Neural-network predictions for possibly hypothetical materials:

I-42d ZnSnAs2(100) on P-4m2 InGaP2(100) [zincblende (110)] by ML-r2SCAN+rVV10 with HSE06 band edges -> band offset VBM(ZnSnAs2) − VBM(InGaP2) 0.5 eV
amorphous Si0.65Ti0.35O1.11N0.6 by ML-r2SCAN (remark: a learned potential made the glass) -> predicted electronic gap counting tail states 1.9 eV
Y3GaP4O16 [Pna21, No. 33] by ML-r2SCAN -> K_0 97 GPa
CuCrTiS4 [Imma, No. 74] by ML-r2SCAN -> Drude plasma frequency 0.5 eV
K2LiInAs2 [Cmce, No. 64], Si-on-As substitution (Si_As), in the growth that favours it most by ML-r2SCAN+rVV10 with HSE06 band edges (remark: further charges may be stable) -> energy of defect formation with the Fermi level at the gap centre 1.2 eV
Co5SiBP [I4/mcm, No. 140] by ML-r2SCAN -> predicted E_gap 0.0 eV
CdS [Fm-3m], (110) surface by ML-r2SCAN -> ionization energy 5.6 eV
Sr2GaTaO6 [I4/m, No. 87] by ML-r2SCAN (remark: without LO-TO splitting) -> highest optical phonon frequency at Γ 850 cm⁻¹
ZnGeN2 (010) grown on ZnAl2O4 (110) by ML-r2SCAN+rVV10 with HSE06 band edges -> band offset VBM(ZnGeN2) − VBM(ZnAl2O4) 1.3 eV
GaSb/GaP0.1875Sb0.8125 on AlAs0.125Sb0.875(001) by ML-HSE06+SOC (remark: this method failed a lab check) -> band offset VBM(GaSb) − VBM(GaP0.1875Sb0.8125) 0.0 eV
LiMgAl2O4 (0001) surface [P-3m1, No. 164] by ML-r2SCAN -> ionization energy 2.6 eV
TiMo7I14Cl16 [C2/m] by ML-r2SCAN+U+rVV10 -> effective mass of electrons 10 mₑ
GaScSb2 [I-42d, No. 122], Sb-on-Ga antisite defect (Sb_Ga) by ML-r2SCAN+rVV10 with HSE06 band edges (remark: further charges may be stable) -> charge-state transition level (-/0) referenced to the VBM 1.1 eV
MgPd2O2(SeO4) [C2/c, No. 15] by ML-r2SCAN+U -> K_0 105 GPa
Ti2InC [P63/mmc, No. 194] by ML-r2SCAN -> room-temperature resistivity 11 micro-ohm cm
Li2Cu7Ga3 [I4/mmm, No. 139] by ML-r2SCAN -> K_0 111 GPa
SrIr2Si2 [P4/nmm], (110) surface by ML-r2SCAN -> ΔE_ads(OH) at the r²SCAN level -1.5 eV
RbCaF3 (100) on top of TaON (100) by ML-r2SCAN+rVV10 (remark: this method failed a lab check) -> work of interfacial separation 0.9 J m⁻²
Rb6Mg2Te5 [Fm-3m, No. 225] by ML-r2SCAN -> predicted E_gap 2.3 eV
IrCo3B [Pm-3m], (100) surface by ML-r2SCAN -> surface energy 2.2 J m⁻²
β-Al0.75Ga1.25O3/β-Al1.5In0.25Ga0.25O3 heterojunction, strained to β-In0.25Ga1.75O3 (010) by an ML model of a dielectric-dependent hybrid+SOC (remark: this method failed a lab check) -> band offset VBM(β-Al0.75Ga1.25O3) − VBM(β-Al1.5In0.25Ga0.25O3) 0.2 eV
Bi [R-3m, No. 166], dilute Zn solute by ML-r2SCAN+rVV10 -> ΔH_sol (elemental solute reference) 0.9 eV
HfPt (1 1 1) surface [P4/nmm, No. 129] by ML-r2SCAN -> workfunction 3.9 eV
Ca3BiN (110) grown on BaSnO3 (100), coincidence cell 3 by ML-r2SCAN+rVV10 with HSE06 band edges -> band offset VBM(Ca3BiN) − VBM(BaSnO3) 3.4 eV